Rough figures, taken from calculations and perturbed at random

Task: estimate the approximate DFT-HSE06 result for a selenium vacancy defect adjacent to chlorine at the selenium position in cubic zinc selenide (remark: the host may rearrange around Cl_Se–v_Se(+1); the host may rearrange around Cl_Se–v_Se(-1)).
Answer: ε(−/+) − E_v 1.99 eV